Machine-learning estimates, not calculations

[ML-estimated r²SCAN+rVV10] P63/mmc NiAs(10-11) on I4/mmm Li2CN2(101) (remark: this method failed a lab check: work of separation): ideal work of separation (W_sep) = 0.72 J/m2
[ML-estimated r²SCAN+rVV10] PbTiO3 (100) (P4mm) covered by NbAu2 (11-20) (P6/mmm) (remark: this method failed a lab check: work of separation): ideal work of separation (W_sep) = 1.64 J/m2
[ML-estimated r²SCAN+rVV10] Ni(001) on NaF(110) (rock salt structure) (remark: this method failed a lab check: a work of adhesion's change between two substrates): separation work = 0.68 J/m2
[ML-estimated r²SCAN+rVV10] Co (0001) on a RuO2 (101) substrate (remark: this method has passed no lab check, and failed one on pairs that react): separation work = 3.03 J/m2
[ML-estimated r²SCAN+rVV10] Co2AlSi2 (0001) (P-3m1) covered by NbB (010) (Cmcm): ideal work of separation (W_sep) = 4.53 J/m2
[ML-estimated r²SCAN+rVV10] HgCdO2 (100) (C2/m) covered by Hf3Si2 (110) (P4/mbm) (remark: this method failed a lab check: work of separation): ideal work of separation (W_sep) = 4.55 J/m2
[ML-estimated r²SCAN+rVV10] K2S (111) (Fm-3m) covered by CaGa4O7 (20-1) (C2/c): ideal work of separation (W_sep) = 1.39 J/m2
[ML-estimated r²SCAN+rVV10] V(110) on YAlO3(001) (orthorhombic perovskite structure) (remark: this method failed a lab check: a work of adhesion's change between two substrates): separation work = 2.46 J/m2
[ML-estimated r²SCAN+rVV10] Pm-3m ThRh3(110) on Pm-3m FeNi3(100): ideal work of separation (W_sep) = 4.48 J/m2
[ML-estimated r²SCAN+rVV10] SrTiO3 (100) (Pm-3m) covered by YGe3 (010) (Cmcm) (remark: this method failed a lab check: work of separation): ideal work of separation (W_sep) = 3.23 J/m2
[ML-estimated r²SCAN+rVV10] PtF4 (100) (Fdd2) covered by Cu (111) (Fm-3m) (remark: this method failed a lab check: work of separation): ideal work of separation (W_sep) = 1.64 J/m2
[ML-estimated r²SCAN+rVV10] I4/mmm ZrH2(112) on Pm-3m TiRe(100): ideal work of separation (W_sep) = 3.81 J/m2